# Output of a DFT surrogate for materials that may not exist

Task: estimate the ML-r2SCAN result for Ba$_{8}$RaSr$_{7}$Ca$_{8}$F$_{48}$ in P$\bar{1}$, No. 2 (300 K).
Answer: κ$_{lat}$ without phonon-isotope scattering 1.7 W/m-K

Task: estimate the ML-r2SCAN result for PrMgAsO in R-3m (at 300 K).
Answer: κ$_{lat}$ without phonon-isotope scattering 8 W/m-K

Task: estimate the ML-r2SCAN+rVV10 result for LiNdCl$_{4}$ in I4$_{1}$/a, No. 88.
Answer: isotope-pure κ$_{ph}$ at T = 300 K, averaged over directions (BTE, r2SCAN) 1.9 W/m-K

Q: What does ML-r2SCAN+rVV10 give for BaI$_{2}$ in P6$_{3}$mc, No. 186?
A: The isotope-pure κ$_{ph}$ at T = 300 K, averaged over directions (BTE, r2SCAN) is 0.7 W/m-K.

Q: What does ML-r2SCAN give for Mg3Ga6As8 in P3m1?
A: The isotope-pure κ$_{ph}$ at T = 300 K, averaged over directions (BTE, r2SCAN) is 7 W/m-K.

Q: What does ML-r2SCAN give for LiZn$_{4}$ScO$_{6}$ in R$\bar{3}$m, No. 166 (temperature: 300)?
A: The isotope-pure κ$_{ph}$ at T = 300 K, averaged over directions (BTE, r2SCAN) is 7 W/m-K.

Task: estimate the ML-r2SCAN result for ZnSiAsP in Cc, No. 9 (300 K).
Answer: κ$_{lat}$ without phonon-isotope scattering 22 W/m-K

Task: estimate the ML-r2SCAN result for LiMgP in F$\bar{4}$3m, No. 216 (300 K).
Answer: κ$_{lat}$ without phonon-isotope scattering 12 W/m-K